Estimates from a network trained on simulations for real and hypothetical materials (not calculations):

Tl6TcS2O6F10 [#1] by ML-r²SCAN → conduction-band effective mass 18.9 m_e
In2AlSb3 [#119], Mg_In center by ML-r²SCAN+rVV10 with HSE06 band edges (remark: further charges may be stable) → acceptor ionization energy (0/1−) 0.02 eV